P6/mmm LaCu2(0001) on Fd-3m Ge(111) by ML-r2SCAN+rVV10 (remark: this method failed a lab check) → work of separation 2.54 J/m²
a-Ge19Sb20Se61 by ML-r2SCAN+D3 (remark: a learned potential made the glass) → formation energy -0.18 eV/atom
LaNiIn (P-62m) by ML-r2SCAN, from the Fermi surface → mean plasma frequency 3.09 eV
Mg2Pd3Be(10-12) surface (P63/mmc) by ML-DFT-PBEsol → work function 4.00 eV
FeTaO4 (P21212), (012) surface by ML-r2SCAN+U → ionization potential 7.25 eV
Ga6Ge5 (R-3c), neutral vacant gallium site, Ga-rich by ML-DFT (r2SCAN) → formation energy 1.39 eV
P63mc CdSe(10-10) on P-4m2 InGaSb2(100) [zincblende (110)], fit 2 by ML-r2SCAN+rVV10 with HSE06 band edges → valence offset (film less substrate) -1.35 eV
Os(0001) bonded to TiSi-terminated Ti5Si3(10−11) by ML-r2SCAN+rVV10 (remark: this method failed a lab check) → work of separation 4.60 J/m²
a-As14Ge32Te54 by ML-r2SCAN+rVV10 (remark: a learned potential made the glass) → formation energy 0.07 eV/atom
P-4m2 AlInAs2(001) [zincblende (100)] with a Pnma Ca2Si(100) overlayer by ML-r2SCAN+rVV10 (remark: this method failed a lab check) → work of separation 1.53 J/m²
YTi4Ir5 (Cmmm) by ML-DFT (r2SCAN) → bulk modulus 203 GPa
Ba24GeSi7O40(112) surface (I-4m2) by ML-DFT (r2SCAN) → surface energy 0.82 J/m²
RuGeF5 (P1) by ML-DFT (r2SCAN) (remark: without LO-TO splitting) → highest zone-center phonon frequency 619 cm⁻¹
P42/mnm MoO2(001) on P-3m1 SiTe2(01-11) by ML-r2SCAN+rVV10 (remark: this method failed a lab check) → work of separation 0.86 J/m²
IrO2 (Pbcn), (110) surface by an ML model of the study of adsorption in HSE06+D4 (starting from r2SCAN+rVV10's structures) → adsorption energy of CO by HSE06+D4 -2.30 eV
Li6Mg6GaAlP8 (I-4m2) by ML-r2SCANh → estimated band gap 2.30 eV
BaGeSiS4 (P21/m), K on Ba's site by ML-hybrid DFT (HSE06) (remark: further charges may be stable) → transition level above valence band (0/-1) 0.55 eV
a-MgO-GeO2 (49 mol% GeO2, balance MgO) by ML-r2SCAN with HSE06's shift (remark: a learned potential made the glass; this method failed a lab check) → estimated Tauc gap 4.20 eV
Cs(H3PO4)(H2PO4) (P21/c) by ML-DFT (r2SCAN) → mean electron effective mass 0.53 electron masses
Ta4V10Si6BC3 (P-31m) by ML-DFT (r2SCAN) → plasma frequency 2.86 eV
CuSeO4 (Cmcm), chlorine atom occupying an oxygen lattice site by ML-r2SCAN with HSE06 band edges (remark: further charges may be stable) → transition level above valence band (+1/0) 1.86 eV
Na3TlF6 (I-42d) by ML-r2SCAN+U and HSE06 → static dielectric constant 6.8
a-SiO2-ZrO2-CaO (28 mol% ZrO2 and 15 mol% CaO, balance SiO2) by ML-r2SCAN+rVV10 (remark: a learned potential made the glass) → formation energy -3.22 eV/atom
InxGa1−xAs (x = 0.875)/AlAs1−xSbx (x = 0.6875) heterojunction grown on GaAs(110) by ML-HSE06 with spin–orbit coupling (remark: this method failed a lab check) → electron barrier from the first layer into the second 0.42 eV
CdB7 (Imma), (110) surface, from the bulk band edges by ML-DFT (r2SCAN) → ionization potential 4.89 eV
Imma Zn2SnO4(101) [spinel (111)] with a Fm-3m CaF2(111) overlayer by ML-r2SCAN+rVV10 with HSE06 band edges → valence offset (film less substrate) -3.64 eV
La5As4Se(100) surface (Immm) by ML-r2SCAN+rVV10 → surface energy 0.79 J/m²
Zn6Si6Ni4Sb5As4 (P21/c) by ML-DFT (r2SCAN) (remark: without LO-TO splitting) → highest zone-center phonon frequency 404 cm⁻¹
BaGe2Pt4Au4 (P-4m2) by ML-DFT (r2SCAN) → formation energy -0.37 eV per atom
W (Pm-3n), dilute Ba solute by ML-DFT (r2SCAN) → heat of solution from its element 7.35 eV
Mg3WN3 (Cmcm) by ML-DFT (r2SCAN) → mean linear thermal expansion at 300 K 9.5 ppm/K
Zr2Hf2N3(100) surface (C2/m) by ML-DFT (r2SCAN) → surface energy 2.57 J/m²